Machine-learning estimates, not calculations

When the V2C (110)/Sr2SnS4 (100) interface is calculated with ML-estimated r2SCAN+rVV10 (remark: this method failed a lab check: work of separation), the work of separation is 2.49 J/m². We ran ML-estimated r2SCAN+rVV10 on the Na2O (110) (antifluorite structure)/Fe (110) interface (remark: this method failed a lab check: a work of adhesion's change between two substrates) and found that its work of separation is 1.43 J/m². We ran ML-estimated r2SCAN+rVV10 on the RbHoSe2 (10-14)/B6P (10-11) interface and found that its work of separation is 1.18 J/m². We ran ML-estimated r2SCAN+rVV10 on R-3m RbLuS2(10-14) on R-3m Ca2AsI(0001) and found that its work of separation is 0.23 J/m². When the BaZnF4 (010)/SrBi2O4 (100) interface is calculated with ML-estimated r2SCAN+rVV10, the work of separation is 0.45 J/m². When the CuTe (001)/ThTe (110) interface is calculated with ML-estimated r2SCAN+rVV10, the work of separation is 1.11 J/m². We ran ML-estimated r2SCAN+rVV10 on the MgB4 (001)/ZnSnP2 (101) interface and found that its work of separation is 1.51 J/m². We ran ML-estimated r2SCAN+rVV10 on Pnma NiGe(001) on Pm-3m ScPd3(100) and found that its work of separation is 3 J/m². When P4/mbm Hf3Si2(100) on Cmce Ta3I7(001) is calculated with ML-estimated r2SCAN+rVV10 (remark: this method failed a lab check: work of separation), the work of separation is 0.98 J/m². We ran ML-estimated r2SCAN+rVV10 on the Yb3Si5 (10-11)/Ta3AlC2 (0001) interface and found that its work of separation is 3.54 J/m². We ran ML-estimated r2SCAN+rVV10 on the fcc Co (111)/RuO2 (100) interface and found that its work of separation is 3.08 J/m². When the PtS (101)/Y2Ti2O7 (110) interface is calculated with ML-estimated r2SCAN+rVV10, the work of separation is 0.69 J/m².